Approximate values: calculated results with some random noise added.

The short answer is that the approximate r2SCAN meta-GGA minimum energy found with respect to the nearest pair for charge +2 and defect–defect distance 3.61 Å for the (F(C)–Ga(Si)) defect complex in 4H-SiC is about 1.2 eV.
For the (F(O)–Zr(In)) defect complex in cubic In2O3, approximate r2SCAN meta-GGA gives the minimum energy found with respect to the nearest pair for charge +2 and defect–defect distance 4.3 Å as -0.2 eV.
In the approximate r2SCAN meta-GGA description of O on N's site next to Zn on Ga's site in wurtzite GaN (P63mc), the minimum energy found with respect to the nearest pair for charge 0 and defect–defect distance 3.74 Å is 0.20 eV.
In this work, the minimum energy found with respect to the nearest pair for charge +1 and defect–defect distance 4.17 Å for Ga on Al's site next to Si on Al's site in θ-Al2O3 (C2/m) at the approximate r2SCAN meta-GGA level is about 0.29 eV.
For reference, the approximate r2SCAN meta-GGA minimum energy found with respect to the nearest pair for charge +2 and defect–defect distance 3.68 Å for the (Al(Sc)–Vac(O)) defect complex in cubic Sc2O3 is 0.87 eV.
Evaluating the minimum energy found with respect to the nearest pair for charge -3 and defect–defect distance 4.52 Å for N on O's site next to Sr on Zr's site in monoclinic ZrO2 (P21/c) with approximate r2SCAN meta-GGA gives about -0.07 eV.
With the approximate r2SCAN meta-GGA functional, the minimum energy found with respect to the nearest pair for charge 0 and defect–defect distance 4.45 Å for F on O's site next to La on Hf's site in HfZrO4 (Pc, an ordered alloy) works out to 0.25 eV.
Evaluating the minimum energy found with respect to the nearest pair for charge +3 and defect–defect distance 4.49 Å for Zr on Y's site next to a vacancy of O in cubic Y2O3 (Ia-3) with approximate r2SCAN meta-GGA gives -0.02 eV.
Entry for Si on C's site next to Si on C's site in C (Fd-3m): approximate r2SCAN meta-GGA minimum energy found with respect to the nearest pair for charge 0 and defect–defect distance 3.56 Å = about -2.8 eV.
Based on approximate r2SCAN meta-GGA, the minimum energy found with respect to the nearest pair for charge 0 and defect–defect distance 4.8 Å for F on O's site next to Y on Hf's site in HfO2 (Pca21) is estimated at 0.06 eV.
In approximate r2SCAN meta-GGA, the minimum energy found with respect to the nearest pair for charge -2 and defect–defect distance 4.54 Å associated with the (Mg(Hf)–Ti(Hf)) defect complex in monoclinic HfO2 is 0.13 eV.
Property: minimum energy found with respect to the nearest pair for charge 0 and defect–defect distance 5.68 Å; system: the (Bi(Ge)–In(Ge)) defect complex in diamond-cubic Ge (Fd-3m, cubic); approximate r2SCAN meta-GGA value: 0.26 eV.
Applied to B on Si's site next to P on Si's site in beta-Si3N4 (P63/m), approximate r2SCAN meta-GGA gives the minimum energy found with respect to the nearest pair for charge 0 and defect–defect distance 3.89 Å as 0.07 eV.
If you need the minimum energy found with respect to the nearest pair for charge 0 and defect–defect distance 4.81 Å for the (F(O)–Sc(Hf)) defect complex in hafnium zirconium oxide (HfZrO4) (Pc, monoclinic, ordered arrangement of the alloy atoms), approximate r2SCAN meta-GGA gives 0.5 eV.
For the (Si(Sc)–Si(Sc)) defect complex in cubic Sc2O3, the minimum energy found with respect to the nearest pair for charge +2 and defect–defect distance 4.97 Å expected from approximate r2SCAN meta-GGA is about 0.53 eV.
The minimum energy found with respect to the nearest pair for charge -3 and defect–defect distance 4.4 Å that approximate r2SCAN meta-GGA assigns to the (B(C)–Mg(Si)) defect complex in 4H-SiC (remark: B_C–Mg_Si can rearrange into a lower defect) is -1.05 eV.
Estimated minimum energy found with respect to the nearest pair for charge 0 and defect–defect distance 4.37 Å for the (Ga(Al)–Y(Al)) defect complex in wurtzite AlN (approximate r2SCAN meta-GGA): about -0.1 eV.
